ML estimates (not first-principles results)

Compound	Symmetry	Method	Debye temperature [K]
La3Y3In18Fe7Rh	C2/m	ML-r2SCAN meta-GGA	274
La3Hf4VSi3Ge2Ru6	R-3m	ML-r2SCAN meta-GGA	329
Th21SO20	Pm-3m	ML-r2SCAN meta-GGA	318
Ta4AlC2Sb	P-6m2	ML-r2SCAN meta-GGA	396
La4O3Si	Pmm2	ML-r2SCAN meta-GGA	310
LaMn8Co9Rh	P4/mmm	ML-r2SCAN meta-GGA	431
RhPd3B2	C2/m	ML-r2SCAN meta-GGA	322
Sr3La3Mg4Sn8	C2/m	ML-r2SCAN meta-GGA	252
Sc3Nb6FeCoSi7	Cm	ML-r2SCAN meta-GGA	547
La2Sm4V3FePd2Pt2	P4/nmm	ML-r2SCAN meta-GGA	211
K2Ag2GeS4	Fddd	ML-r2SCAN meta-GGA	199
Ti2Co3Ge2	R3m	ML-r2SCAN meta-GGA	482